Provenance: each value below was estimated by a machine-learned model emulating the named method, and none was calculated or measured. Some random noise has been added.

Note that the estimated r2SCAN interfacial segregation energy for the Cr/Si(111) interface with one Mn atom in an interstitial position (remark: an idealized interface) is about -3.3 eV.
Q: What is the estimated r2SCAN interfacial segregation energy for the Sc_i defect placed at the ReSi (relaxed from COD 4124670)-on-SiGe(001) interface (remark: an idealized interface)? A: -2.3 eV.
The estimated r2SCAN result for the dopant segregation energy of the C interstitial in the interfacial region of amorphous TiZrO4/Ge(001) (remark: an idealized interface; a learned potential made the glass) is about -1.8 eV.
In this work, the interfacial segregation energy for Sn on the Si sublattice at the interface that Si(111) forms with Re (remark: an idealized interface) at the estimated r2SCAN level is about 0.28 eV.
